# Properties predicted by machine learning for materials that may not exist (not first-principles results)

At the ML-r²SCAN+rVV10 level, the Al-terminated Nb2AlC(0001)–Sb(0001) interface (remark: this method failed a lab check) shows a work of separation of 1.1 J/m².
At the ML-r²SCAN+rVV10 level, the Nb2C(0001)–Pb(001) interface (remark: this method failed a lab check) shows a work of separation of 2.5 J/m².
At the ML-r²SCAN+rVV10 level, the CaMoO4(112)–Pb(111) interface (remark: this method failed a lab check) shows a work of separation of 0.4 J/m².
According to ML-r²SCAN+rVV10, the ZnF2(110)–Fe(110) interface (remark: this method failed a lab check) has a work of separation of 1.0 J/m².
At the ML-r²SCAN+rVV10 level, Pt(001) on TaN-ended Ta2N(11−21) (ε-Fe2N structure) (remark: this method failed a lab check) shows a work of separation of 5.2 J/m².
According to ML-r²SCAN+rVV10, the V2C(110)–W(110) interface (remark: this method failed a lab check) has a work of separation of 4.9 J/m².
According to ML-r²SCAN+rVV10, Ca(001) on TaN(110) (rock salt structure) (remark: this method failed a lab check) has a work of separation of 2.5 J/m².
According to ML-r²SCAN+rVV10, the Mo2N(001)–Al(111) interface (remark: this method failed a lab check) has a work of separation of 2.8 J/m².